Machine-learning estimates:

BiPrTe3 (space group No. 160), vacancy on the bismuth sublattice (V_Bi) by ML-r2SCAN+rVV10 with HSE06 band edges (remark: further charges may be stable; 4f levels left out) -> trap depth Ec − Et (0/−1) 1.28 eV
spinel zinc aluminum sulfide, iron on the zinc site (Fe_Zn) by ML-r2SCAN with HSE06 band edges (remark: further charges may be stable) -> trap depth Ec − Et (0/−1) 0.52 eV
CuMgGe3N5 (space group No. 63), carbon on the nitrogen site (C_N) by ML-r2SCAN with HSE06 band edges (remark: further charges may be stable) -> trap depth Ec − Et (0/−1) 1.29 eV
Li2Mg2(SO4)3 (space group No. 60), fluorine on the oxygen site (F_O) by ML-r2SCAN with HSE06 band edges (remark: further charges may be stable) -> trap depth Ec − Et (0/−1) 3.96 eV